Formula	Space group	System	Functional	Remark	Result
Fm-3m Yb(100) contact on Cmcm Ca3VN3(001), lattice match 3	-	-	ML-r2SCAN+rVV10 with HSE06 band edges	this method failed a lab check	n-type Schottky barrier 0.44 eV
ordered Ba2AmSbSe5.25S0.75	P4/nmm	-	ML-r2SCAN	-	formation energy per atom -1.58 eV atom⁻¹
AsMgPSi	Cc	Sb-on-Si substitution	ML-r2SCAN with HSE06 band edges	further charges may be stable	(0/+) defect level above the top of the valence band 1.57 eV
Hf0.9Ba0.1O1.9/single-layer WS2 insulator-semiconductor interface	-	-	ML-r2SCAN with hybrid band edges	a learned potential made the glass; this method failed a lab check	conduction-band edge of the insulator above that of the semiconductor 2.37 eV
In5Zn6	Cm	-	ML-r2SCAN	-	formation energy per atom 0.08 eV atom⁻¹
W2B/6H-SiC(0001) interface	-	-	ML-r2SCAN	-	γ_int 2.85 J m-2
BCr5O8	F-43m	-	ML-r2SCAN	-	effective mass of electrons 4.5 m0
As2Ni3O8(010) surface	P21/c	from the bulk band edges	ML-r2SCAN+U	-	ionization potential 7.70 eV
BNi4Pd2Sn9(101) surface	P42/mnm	-	ML-r2SCAN	-	E_vac − EF 4.43 eV
Hf3La4O12	P-1	-	ML-r2SCAN	-	hole eff. mass 6.5 m0
CdP2Sr2	Cmc21	Ge-on-P substitution	ML-HSE06	further charges may be stable	(0/+) defect level above the top of the valence band 0.12 eV
Ga0.6875In0.3125P/GaP0.5As0.5 heterojunction, coherently strained to (110)-oriented Ge	-	-	ML-HSE06 + SOC	this method failed a lab check	valence-band edge of the first layer above that of the second layer -0.26 eV
In0.1875Al0.8125As0.3125Sb0.6875/In0.25Al0.75As0.3125Sb0.6875 heterojunction, coherently strained to (001)-oriented GaAs	-	-	ML-HSE06 + SOC	this method failed a lab check	valence-band edge of the first layer above that of the second layer -0.05 eV
amorphous S-Sb-As-Si (34 at.% Sb, 15 at.% As and 7 at.% Si, balance S)	-	-	ML-HSE06	a learned potential made the glass	estimated electronic gap not counting tail states 1.94 eV
FrGa9Rb2	I-4m2	interstitial H	ML-HSE06	further charges may be stable	(0/+) defect level above the top of the valence band 0.45 eV
Ag5Al2F12	P1	-	ML-r2SCAN+U	-	estimated electronic band gap 0.53 eV
O19Pa7Tl	P-6c2	-	ML-r2SCAN+rVV10	without LO-TO splitting	highest-frequency Γ mode without LO–TO splitting 724 cm⁻¹
Ba2GeO4	P21/c	K-on-Ba substitution, in the growth that favours it most	ML-r2SCAN with HSE06 band edges	further charges may be stable	formation energy (EF = Eg/2) -0.67 eV
amorphous aluminum niobium titanium oxide (Nb/(Al+Nb+Ti) = 0.29, Ti/(Al+Nb+Ti) = 0.25)	-	-	ML-r2SCAN+rVV10	a learned potential made the glass	gravimetric density 3.92 g/cm^3
Pd2Ga on H-terminated diamond(001)	-	-	ML-r2SCAN	-	γ_int 1.44 J m-2
Cu3PS4	Pmn21	P_S–S_P double antisite, charge: 0	ML-r2SCAN	-	site-exchange energy for two neighboring atoms 3.05 eV
Al3Ga6Mg3Ni4Pd2	P-62m	-	ML-r2SCAN	-	formation energy per atom -0.42 eV atom⁻¹
O11RuTa5	Fm-3m	-	ML-r2SCAN+rVV10	-	estimated electronic band gap 0.00 eV
Pnma SrGd2O4(100)/R-3m LaCuO2(01-12) stack	-	-	ML-r2SCAN+rVV10	this method failed a lab check	work of separation 0.97 J m-2